Estimates, from a fitted model

ML-estimated thermal conductivity k [W/(m K)]
EuSbS2O | 1.61
DyZn2Sb2 (dysprosium zinc antimonide) (P-3m1) | 8.8
Cs7Mn12Bi12 intermetallic (C2/m) | 1.62
La2SiF5 | 2.35
MgGeP2 | 21.5
CeTlGd2S5 (cerium thallium gadolinium sulfide) | 0.93
VCu3Se0.2S3.8 | 3.77
Ho5Br8 (holmium bromide) | 1.16
ZrS0.8O1.2 (P-3m1) | 7.4
LiYTe2 (lithium yttrium telluride) | 1.66
CrRuBrO3 | 5.3
P2AsSn3 | 28.0
SrNi0.5Mg0.5ZnF6 | 1.72
Ba3GeBr2 (Fddd) | 0.78
Sc0.02Al0.98N | 46.6
YbCeAsAu | 3.14
NaLi9Te5 | 2.22
MgSnP2 (magnesium tin phosphide) | 7.8
Sr4OF6 | 2.70
Mg0.95Co0.05O (magnesium cobalt oxide) | 15.4
Cu3TaS2.83Se1.17 | 2.83
Na2Sm3Nb3Cl2O18 | 1.28
VCl (vanadium chloride) | 4.77
RbBiTe2 (rubidium bismuth telluride) | 0.68
Sr3CaSi3CO12 | 1.35
Na3HCl4 | 2.42
LuBr3 (lutetium bromide) | 1.48
Ta3S4 (tantalum sulfide) | 3.47
K3RbI4 (potassium rubidium iodide) | 1.54
Ca0.48Sr0.52F2 (calcium strontium fluoride) (Fm-3m) | 4.46
CsFeGe4NaO10 | 1.71
CsAg9Te5 (cesium silver telluride) | 0.187